Values estimated by a neural network for known or invented materials (not simulated directly).

[ML-r2SCAN] Cs₃TlO₂ in P-1, #2: density of states effective mass for electrons = 1.52 m_0
[ML-r²SCAN+rVV10] Se₁₀H₄F₂ in P2₁/c, #14: density of states effective mass for electrons = 2.58 m_0
[ML-r2SCAN] Fr₄KReO₆ in C2/m, #12: density of states effective mass for electrons = 1.02 m_0
[ML-r2SCAN] YMoBO6 in P21: density of states effective mass for electrons = 6.7 m_0
[ML-r2SCAN] BaCa₂(PO₄)₂ in R-3m, #166: density of states effective mass for electrons = 4.1 m_0
[ML-r2SCAN] GaFePuO₆ in P-31c, #163: density of states effective mass for electrons = 5.7 m_0
[ML-r2SCAN] Na2GeAs2 in Ibam: density of states effective mass for electrons = 1.28 m_0
[ML-r²SCAN+rVV10] C12H12IFN2O3 in P-1: density of states effective mass for electrons = 7.1 m_0
[ML-r2SCAN] AgHg₃PO₆ in Cc, #9: density of states effective mass for electrons = 0.53 m_0
[ML-r2SCAN] Pb2Hf7O16 in R-3: density of states effective mass for electrons = 3.4 m_0
[ML-r²SCAN+rVV10] Ba₂ZnZrSe₅ in P2₁, #4: density of states effective mass for electrons = 0.83 m_0
[ML-r2SCAN] CsMnIO₆ in P312, #149: density of states effective mass for electrons = 4.0 m_0
[ML-r2SCAN] Sm₃CoAlS₇ in P6₃, #173: density of states effective mass for electrons = 7.0 m_0
[ML-r²SCAN+U] Ag₃Co₂F₇ in I-42m, #121: density of states effective mass for electrons = 0.49 m_0
[ML-r2SCAN] Cu₂Sn₃O₈ in C2/m, #12: density of states effective mass for electrons = 6.3 m_0
[ML-r²SCAN+U+rVV10] C₃H₃CoNaO₆ in P2₁3, #198: density of states effective mass for electrons = 22.8 m_0
[ML-r²SCAN+rVV10] Tl₂Mn(CO₃)₂ in R-3m, #166: density of states effective mass for electrons = 1.19 m_0
[ML-r²SCAN+U+rVV10] RbLuSnI6 in P312: density of states effective mass for electrons = 4.4 m_0
[ML-r2SCAN] SrIn₂Se₄ in Pbcm, #57: density of states effective mass for electrons = 0.251 m_0
[ML-r2SCAN] RhSbF₆ in Fm-3m, #225: density of states effective mass for electrons = 4.3 m_0
[ML-r2SCAN] LiCa₂AlO₄ in P2₁/m, #11: density of states effective mass for electrons = 0.63 m_0
[ML-r²SCAN+rVV10] Ga₂SeS₂ in Cc, #9: density of states effective mass for electrons = 0.256 m_0
[ML-r2SCAN] Na₃CrH₆ in Amm2, #38: density of states effective mass for electrons = 1.38 m_0
[ML-r2SCAN] LiNi₂GaSe₄ in I-42m, #121: density of states effective mass for electrons = 2.21 m_0